Machine-learning estimates, not calculations

estimated r2SCAN+rVV10 predicts that a film of Ti2InN (0001) on Ta5B6 (010) has a work of separation of 5.91 J/m².
estimated r2SCAN+rVV10 gives a film of Pt2Ge (10-10) on InBi (001) a work of separation of 1.7 J/m².
estimated r2SCAN+rVV10 predicts that Mg (0001)/Zr-terminated SrZrO3 (101) (remark: this method failed a lab check: a work of adhesion's change between two substrates) has a work of separation of 0.91 J/m².
estimated r2SCAN+rVV10 predicts that La (001)/BaF2 (111) (remark: this method failed a lab check: a work of adhesion's change between two substrates) has a work of separation of 0.76 J/m².
estimated r2SCAN+rVV10 gives a film of CoAl (110) on CrB4 (100) a work of separation of 4.45 J/m².
estimated r2SCAN+rVV10 gives a film of NdN (100) on cubic LaAlO3 (100) a work of separation of 2.59 J/m².
estimated r2SCAN+rVV10 predicts that a film of AgSbF6 (110) on RbLaSe2 (10-14) has a work of separation of 0.55 J/m².
estimated r2SCAN+rVV10 predicts that a film of HoHg (111) on CoGa3 (111) has a work of separation of 2.67 J/m².
estimated r2SCAN+rVV10 predicts that a film of SiS2 (110) on FeS2 (100) has a work of separation of 0.33 J/m².
estimated r2SCAN+rVV10 predicts that a film of ScAl3 (110) on cubic C (110) (remark: this method failed a lab check: work of separation) has a work of separation of 3.66 J/m².
estimated r2SCAN+rVV10 predicts that P42/mnm CrO2(101) on Fm-3m PtSn2(111) has a work of separation of 1.22 J/m².
estimated r2SCAN+rVV10 predicts that a film of BaF2 (110) on RbN3 (001) has a work of separation of 0.48 J/m².